Predictions of a model fitted to DFT for possibly hypothetical materials (not first-principles results).

When interstitial H in Ag2CdGeSe4 [I-42m] is calculated with ML-HSE06 (remark: further charges may be stable), the charge-state transition level (+/0) referenced to the VBM is 0.8 eV.
When Y2C(0001)/rhombohedral Ga2O3(0001) is calculated with ML-r2SCAN+rVV10 with HSE06 band edges (remark: this method failed a lab check), the electron injection barrier is 0.0 eV.
When Ba2AuZn [R3m] is calculated with ML-r2SCAN, the free-carrier plasma frequency is 3.1 eV.
When the (21-1) facet of Ga3Re3Ru2WAu [P21/c] is calculated with ML-RPBE, the energy of nitrogen adsorption with the revised Perdew–Burke–Ernzerhof (RPBE) functional is -0.7 eV.